Crystal	Functional	Remark	Result
a-Ge0.13Si0.17Sb0.07Te0.29Se0.34	ML-r2SCAN+D3	a learned potential made the glass	predicted E_gap (excl. tail states) 1.46 eV
a-Ge0.33Sb0.12S0.55	ML-HSE06	a learned potential made the glass	predicted E_gap (excl. tail states) 2.26 eV
a-Mg0.49Si0.26Sr0.25O1.26	ML-r2SCAN	a learned potential made the glass	predicted bandgap with tail states 3.92 eV
a-SiAlOxNy (Si:Al = 79:21, O:N = 89:11)	ML-HSE06	a learned potential made the glass	predicted bandgap with tail states 5.25 eV
a-La0.45Mg0.4Si0.15O1.375	ML-r2SCAN	a learned potential made the glass	predicted bandgap with tail states 3.97 eV
amorphous Al76Se24 oxide	ML-HSE06	a learned potential made the glass	predicted bandgap with tail states 4.77 eV
a-In0.41Si0.08As0.14Se0.37	ML-HSE06	a learned potential made the glass	predicted E_gap (excl. tail states) 1.89 eV
a-As0.36Se0.64	ML-r2SCAN+D3	a learned potential made the glass	predicted E_gap (excl. tail states) 1.68 eV
a-TaSiAlOxNy (Ta:Si:Al = 41:35:24, O:N = 63:37)	ML-HSE06	a learned potential made the glass	predicted bandgap with tail states 3.40 eV
a-Si0.4Al0.32Ta0.28O1.98	ML-r2SCAN	a learned potential made the glass	predicted bandgap with tail states 3.76 eV
a-Ta0.46Si0.43Y0.11O2.175	ML-r2SCAN	a learned potential made the glass	predicted bandgap with tail states 3.90 eV
a-SiAlOxNy (Si:Al = 97:3, O:N = 94:6)	ML-r2SCAN	a learned potential made the glass	predicted bandgap with tail states 4.51 eV
amorphous Sr57Si22Ta14Y7 oxide	ML-r2SCAN	a learned potential made the glass	predicted bandgap with tail states 3.97 eV
a-Al0.6Ta0.29Si0.11O1.845	ML-HSE06	a learned potential made the glass	predicted bandgap with tail states 5.02 eV
a-Ga0.73Y0.27O1.5	ML-r2SCAN	a learned potential made the glass	predicted bandgap with tail states 3.48 eV
a-Si0.36Mg0.35Ta0.29O1.795	ML-r2SCAN	a learned potential made the glass	predicted bandgap with tail states 3.98 eV
a-SiScYOxNy (Si:Sc:Y = 75:16:9, O:N = 94:6)	ML-HSE06	a learned potential made the glass	predicted bandgap with tail states 5.11 eV
a-SiAlOxNy (Si:Al = 52:48, O:N = 76:24)	ML-HSE06	a learned potential made the glass	predicted bandgap with tail states 4.59 eV
a-Si0.14As0.09S0.77	ML-HSE06	a learned potential made the glass	predicted E_gap (excl. tail states) 3.26 eV
a-Ge0.14Sb0.04Se0.82	ML-HSE06	a learned potential made the glass	predicted E_gap (excl. tail states) 2.21 eV
amorphous Si87Sn13 oxynitride with 35% N	ML-r2SCAN	a learned potential made the glass	predicted bandgap with tail states 2.68 eV
a-Ga0.77La0.23O1.5	ML-r2SCAN	a learned potential made the glass	predicted bandgap with tail states 3.49 eV
a-YSiMgSrOxNy (Y:Si:Mg:Sr = 39:29:21:11, O:N = 69:31)	ML-HSE06	a learned potential made the glass	predicted bandgap with tail states 3.77 eV
a-Ge0.13As0.19Te0.22Se0.46	ML-r2SCAN+D3	a learned potential made the glass	predicted E_gap (excl. tail states) 1.44 eV
amorphous Si60Y26La14 oxide	ML-HSE06	a learned potential made the glass	predicted bandgap with tail states 5.81 eV
a-Si0.91Y0.09O1.955	ML-HSE06	a learned potential made the glass	predicted bandgap with tail states 6.18 eV
a-TaSiYScOxNy (Ta:Si:Y:Sc = 45:35:15:5, O:N = 76:24)	ML-HSE06	a learned potential made the glass	predicted bandgap with tail states 3.74 eV
a-SrSiScOxNy (Sr:Si:Sc = 59:37:4, O:N = 66:34)	ML-HSE06	a learned potential made the glass	predicted bandgap with tail states 3.18 eV
amorphous Si16As10Sb19Te35S20	ML-r2SCAN+D3	a learned potential made the glass	predicted E_gap (excl. tail states) 1.43 eV
a-Ge0.23Sb0.11Se0.66	ML-HSE06	a learned potential made the glass	predicted E_gap (excl. tail states) 2.26 eV
amorphous Sb83La8Sc9 oxynitride with 34% N	ML-r2SCAN	a learned potential made the glass	predicted bandgap with tail states 2.05 eV
amorphous Si66Al34 oxynitride with 19% N	ML-HSE06	a learned potential made the glass	predicted bandgap with tail states 4.87 eV